Predictions of a model fitted to DFT for known or invented materials

Crystal	Space group	Method	Difference between the lowest direct and fundamental band gaps (E_dir − Eg) in DD-r2SCANH [eV]
ordered Mg₀.₂₅Zn₀.₇₅O	No. 221	ML-DD-r2SCANH with spin-orbit coupling	1.278